# Predictions of a model fitted to DFT for materials that may not exist (not calculations)

Q: What does ML-r2SCAN+U give for FeGeBr6 [P-1]?
A: The zero point energy is 23 meV/atom.

Q: What does ML-r2SCAN give for As16O41 [C2]?
A: The zero point energy is 83 meV/atom.

Task: estimate the ML-r2SCAN result for K2BaNb2O7 [I4/mmm].
Answer: zero point energy 55 meV/atom

Task: estimate the ML-r2SCAN result for Na2Ge2S5 [Cmcm].
Answer: zero point energy 37 meV/atom

Task: estimate the ML-r2SCAN result for Ta4PC3 [P63/mmc].
Answer: zero point energy 63 meV/atom

Task: estimate the ML-r2SCAN result for K2Hf3O8 [Pmmn].
Answer: zero point energy 60 meV/atom

Q: What does ML-r2SCAN+rVV10 give for SnPbBa [P3m1]?
A: The zero point energy is 15 meV/atom.

Task: estimate the ML-r2SCAN result for Zr2Pd2AlSb [I-42d].
Answer: zero point energy 32 meV/atom

Q: What does ML-r2SCAN+rVV10 give for MgSe2O6F2 [R-3m]?
A: The zero point energy is 74 meV/atom.

Q: What does ML-r2SCAN give for Os2CaSi2 [I4/mmm]?
A: The zero point energy is 43 meV/atom.

Q: What does ML-r2SCAN give for MgGa12Si4Pd3 [P2/m]?
A: The zero point energy is 32 meV/atom.

Task: estimate the ML-r2SCAN result for WF4 [Fdd2].
Answer: zero point energy 55 meV/atom

Task: estimate the ML-r2SCAN+U result for Sn2GeO6 [P-31m].
Answer: zero point energy 75 meV/atom

Task: estimate the ML-r2SCAN result for Cu7U2Ac2O14 [C2].
Answer: zero point energy 53 meV/atom

Task: estimate the ML-r2SCAN+rVV10 result for Rb2AgAs [Cmcm].
Answer: zero point energy 17 meV/atom

Q: What does ML-r2SCAN give for ordered ZrSn0.5Si1.5 [C2221]?
A: The zero point energy is 39 meV/atom.

Task: estimate the ML-r2SCAN result for Ag16Y6Si7 [Fm-3m].
Answer: zero point energy 27 meV/atom

Task: estimate the ML-r2SCAN result for Zn2OS [I-42d].
Answer: zero point energy 48 meV/atom

Q: What does ML-r2SCAN+U give for CuAl3TiPo2O12 [Pna21]?
A: The zero point energy is 74 meV/atom.

Q: What does ML-r2SCAN+U give for AuCdNaO4 [Imma]?
A: The zero point energy is 60 meV/atom.

Q: What does ML-r2SCAN+rVV10 give for Cs2Te [Pnma]?
A: The zero point energy is 12 meV/atom.

Q: What does ML-r2SCAN+rVV10 give for Mg2Ge2Se6 [R-3]?
A: The zero point energy is 30 meV/atom.

Task: estimate the ML-r2SCAN+rVV10 result for SrY2Te4 [I-42d].
Answer: zero point energy 20 meV/atom

Task: estimate the ML-r2SCAN result for UPa3Cs4O12 [Im-3m].
Answer: zero point energy 45 meV/atom